# Properties predicted by machine learning for real and hypothetical materials

ML-hybrid DFT (HSE06) run on La3GaOSe5 (Pnma), (101) surface, from the bulk band edges finished: ionisation energy = 5.8 eV